Estimates for ideal, clean interfaces

P63/mmc BaAgP(10-10) on Fm-3m LiI(100) | ML-r²SCAN+rVV10 | work of separation W_sep: 0.43 J m-2
P63/mmc Ru(0001) on R-3m NaInSe2(01-12) | ML-r²SCAN+rVV10 (remark: this method failed a lab check: work of separation) | work of separation W_sep: 2.03 J m-2
I4/m Zr5Te4(110) on Pnma Rb2ZnCl4(010) | ML-r²SCAN+rVV10 (remark: this method failed a lab check: work of separation) | work of separation W_sep: 0.45 J m-2
Pt₃Sn (111) in contact with magnesium oxide (001) (rock salt type) | ML-r²SCAN+rVV10 (remark: this method failed a lab check: a work of adhesion's change between two substrates) | work of separation W_sep: 0.83 J m-2
P63/mmc Zr(0001) on I4/mmm RbAgO(101) | ML-r²SCAN+rVV10 (remark: this method failed a lab check: work of separation) | work of separation W_sep: 2.49 J m-2
tetragonal CuAu (101) covered by pyrite-type palladium diarsenide (100) | ML-r²SCAN+rVV10 | work of separation W_sep: 1.83 J m-2
I4/mmm MoSi2(110) on Fm-3m YB12(100) | ML-r²SCAN+rVV10 | work of separation W_sep: 3.17 J m-2
Fm-3m ScS(100) on R-3m NaInSe2(10-14) | ML-r²SCAN+rVV10 (remark: this method failed a lab check: work of separation) | work of separation W_sep: 0.81 J m-2
rhombohedral gallium oxide (011̄2) covered by orthorhombic disilicon dinitride oxide (100) | ML-r²SCAN+rVV10 | work of separation W_sep: 3.29 J m-2
tetragonal dimolybdenum nitride (101) covered by B2 SmRh (100) | ML-r²SCAN+rVV10 | work of separation W_sep: 4.71 J m-2
F-43m GaAs(100) on P-4m2 AlInP2(001) [zincblende (100)] | ML-r²SCAN+rVV10 | work of separation W_sep: 2.15 J m-2
Pnma Ni2Ge(101) on I4/mmm Y2BiO2(103) | ML-r²SCAN+rVV10 | work of separation W_sep: 1.72 J m-2
hexagonal YGa₂ (112̄0) covered by hexagonal rhenium (0001) | ML-r²SCAN+rVV10 | work of separation W_sep: 3.61 J m-2
orthorhombic calcium zirconate (001) covered by face-centered cubic palladium (110) | ML-r²SCAN+rVV10 (remark: this method failed a lab check: work of separation) | work of separation W_sep: 1.56 J m-2
rutile-type ruthenium dioxide (101) covered by cubic yttrium monoselenide (100) | ML-r²SCAN+rVV10 | work of separation W_sep: 3.03 J m-2
orthorhombic calcium chloride (110) covered by cubic SrMg (110) | ML-r²SCAN+rVV10 (remark: this method failed a lab check: work of separation) | work of separation W_sep: 0.44 J m-2
tetragonal copper aluminum disulfide (110) covered by WC-type zirconium monotelluride (101̄1) | ML-r²SCAN+rVV10 (remark: this method failed a lab check: work of separation) | work of separation W_sep: 1.64 J m-2
Fm-3m InTe(100) on I4/mmm Y2BiO2(001) | ML-r²SCAN+rVV10 | work of separation W_sep: 1.98 J m-2
cadmium (0001) in contact with titanium monoboride (101) (FeB type) | ML-r²SCAN+rVV10 (remark: this method has passed no lab check, and failed one on pairs that react) | work of separation W_sep: 2.14 J m-2
orthorhombic Pd₃Te₂ (110) covered by tetragonal titanium aluminide (110) | ML-r²SCAN+rVV10 | work of separation W_sep: 3.13 J m-2
P63/mcm Sc5Ge3(10-10) on P-3m1 Ti2O(0001) | ML-r²SCAN+rVV10 | work of separation W_sep: 3.63 J m-2
cubic antiperovskite Ca₃PN (110) covered by hexagonal NbAu₂ (112̄0) | ML-r²SCAN+rVV10 (remark: this method failed a lab check: work of separation) | work of separation W_sep: 1.46 J m-2
trigonal discandium carbide (0001) covered by cubic CoGa (111) | ML-r²SCAN+rVV10 | work of separation W_sep: 3.58 J m-2
rhombohedral double perovskite Ba₂BiSbO₆ (101̄1) covered by trigonal silver subfluoride (011̄1) | ML-r²SCAN+rVV10 (remark: this method failed a lab check: work of separation) | work of separation W_sep: 0.68 J m-2
tetragonal lanthanum copper oxyselenide (100) covered by bct indium (101) | ML-r²SCAN+rVV10 (remark: this method failed a lab check: work of separation) | work of separation W_sep: 0.73 J m-2
rhombohedral NaTmS₂ (101̄4) covered by tetragonal platinum(II) sulfide (101) | ML-r²SCAN+rVV10 | work of separation W_sep: 0.84 J m-2
tetragonal strontium hydride chloride (001) covered by cubic Co₂MnSi (110) | ML-r²SCAN+rVV10 (remark: this method failed a lab check: work of separation) | work of separation W_sep: 0.37 J m-2
Pm-3m ScPt3(110) on Pm-3m YAg(110) | ML-r²SCAN+rVV10 | work of separation W_sep: 4.21 J m-2
hexagonal Pm (0001) covered by trigonal titanium ditelluride (0001) | ML-r²SCAN+rVV10 | work of separation W_sep: 2.22 J m-2
Fm-3m Au(100) on Pm-3m YAg(100) | ML-r²SCAN+rVV10 | work of separation W_sep: 3.61 J m-2
P-6m2 NbN(10-10) on R-3m AgInO2(01-12) | ML-r²SCAN+rVV10 (remark: this method failed a lab check: work of separation) | work of separation W_sep: 1.2 J m-2
R-3m PdCoO2(01-15) on Pnnm FeP2(010) | ML-r²SCAN+rVV10 (remark: this method failed a lab check: work of separation) | work of separation W_sep: 2.54 J m-2